Predictions of a model fitted to DFT (not first-principles results)

At the ML-r2SCAN level, a film of crystalline MoAlN2 on amorphous ZrO2 (remark: a learned potential made the glass) shows an unrelaxed work of separation of 2.81 J/m^2. At the ML-r2SCAN level, a film of AlSb on amorphous HfO2 (remark: a learned potential made the glass) shows an unrelaxed work of separation of 1.86 J/m^2. According to ML-r2SCAN, a film of BaCo on amorphous Al2O3 (remark: a learned potential made the glass) has an unrelaxed work of separation of 1.94 J/m^2. At the ML-r2SCAN level, crystalline Hf3AlN4 on amorphous HfSiO4 (remark: a learned potential made the glass) shows an unrelaxed work of separation of 1.30 J/m^2. At the ML-r2SCAN level, a film of Hf3Sn on amorphous Al2O3 (remark: a learned potential made the glass) shows an unrelaxed work of separation of 1.91 J/m^2. According to ML-r2SCAN, a film of HfIr on amorphous HfO2, interfacial oxygen 4.5 nm⁻² (remark: a learned potential made the glass) has an unrelaxed work of separation of 4.14 J/m^2. According to ML-r2SCAN, a film of crystalline Ru3Rh on amorphous ZrO2 (remark: a learned potential made the glass) has an unrelaxed work of separation of 1.56 J/m^2. According to ML-r2SCAN, Mo3Cd on amorphous Al2O3 (remark: a learned potential made the glass) has an unrelaxed work of separation of 1.01 J/m^2. At the ML-r2SCAN level, a film of Pt3Ir on amorphous HfO2, interfacial oxygen 7 nm⁻² (remark: a learned potential made the glass) shows an unrelaxed work of separation of 1.99 J/m^2. At the ML-r2SCAN level, a film of VOs on amorphous Al2O3 (remark: a learned potential made the glass) shows an unrelaxed work of separation of 2.58 J/m^2. According to ML-r2SCAN, crystalline IrNb on amorphous ZrO2 with 4.5 O/nm² between them (remark: a learned potential made the glass) has an unrelaxed work of separation of 4.08 J/m^2. According to ML-r2SCAN, a film of Nb3Mn on amorphous ZrO2 (remark: a learned potential made the glass) has an unrelaxed work of separation of 3.29 J/m^2. At the ML-r2SCAN level, a film of Ni3Al on amorphous Al2O3, interfacial oxygen 2 nm⁻² (remark: a learned potential made the glass) shows an unrelaxed work of separation of 2.06 J/m^2. At the ML-r2SCAN level, TcSc on amorphous ZrO2 (remark: a learned potential made the glass) shows an unrelaxed work of separation of 4.32 J/m^2. At the ML-r2SCAN level, a film of crystalline WC on amorphous HfSiO4, interfacial oxygen 2 nm⁻² (remark: a learned potential made the glass) shows an unrelaxed work of separation of 1.53 J/m^2. According to ML-r2SCAN, a film of Ru3Al on amorphous HfSiO4 (remark: a learned potential made the glass) has an unrelaxed work of separation of 1.31 J/m^2. According to ML-r2SCAN, NiV on amorphous SiO2 (remark: a learned potential made the glass) has an unrelaxed work of separation of 1.18 J/m^2. According to ML-r2SCAN, Y3Ga on amorphous HfO2 (remark: a learned potential made the glass) has an unrelaxed work of separation of 3.72 J/m^2. According to ML-r2SCAN, a film of Cr3In on amorphous ZrO2 (remark: a learned potential made the glass) has an unrelaxed work of separation of 1.09 J/m^2. At the ML-r2SCAN level, crystalline Ti3AlN4 on amorphous ZrO2 (remark: a learned potential made the glass) shows an unrelaxed work of separation of 2.24 J/m^2. At the ML-r2SCAN level, a film of crystalline Pt3Hf on amorphous HfO2 (remark: a learned potential made the glass) shows an unrelaxed work of separation of 3.10 J/m^2. According to ML-r2SCAN, a film of crystalline Pt3AlN4 on amorphous ZrO2, interfacial oxygen 7 nm⁻² (remark: a learned potential made the glass) has an unrelaxed work of separation of 3.58 J/m^2. According to ML-r2SCAN, a film of Os3Rh on amorphous SiO2 (remark: a learned potential made the glass) has an unrelaxed work of separation of 0.76 J/m^2. At the ML-r2SCAN level, crystalline Sc3TcC4 on amorphous HfO2 (remark: a learned potential made the glass) shows an unrelaxed work of separation of 3.38 J/m^2. At the ML-r2SCAN level, a film of Au3Be on amorphous ZrO2, interfacial oxygen 2 nm⁻² (remark: a learned potential made the glass) shows an unrelaxed work of separation of 3.03 J/m^2. At the ML-r2SCAN level, a film of largely disordered NbTl on amorphous ZrO2 (remark: a learned potential made the glass) shows an unrelaxed work of separation of 1.24 J/m^2. At the ML-r2SCAN level, a film of crystalline MoAlC2 on amorphous HfSiO4, interfacial oxygen 4.5 nm⁻² (remark: a learned potential made the glass) shows an unrelaxed work of separation of 1.87 J/m^2. According to ML-r2SCAN, a film of Co3Mo on amorphous SiO2 (remark: a learned potential made the glass) has an unrelaxed work of separation of 1.10 J/m^2. According to ML-r2SCAN, Ni3Pb on amorphous HfO2 with 7 O/nm² between them (remark: a learned potential made the glass) has an unrelaxed work of separation of 2.05 J/m^2. At the ML-r2SCAN level, HfSi on amorphous HfO2 (remark: a learned potential made the glass) shows an unrelaxed work of separation of 2.54 J/m^2. According to ML-r2SCAN, crystalline TiWN2 on amorphous HfO2 with 4.5 O/nm² between them (remark: a learned potential made the glass) has an unrelaxed work of separation of 4.66 J/m^2. At the ML-r2SCAN level, Be3Zn on amorphous Al2O3 with 4.5 O/nm² between them (remark: a learned potential made the glass) shows an unrelaxed work of separation of 2.98 J/m^2.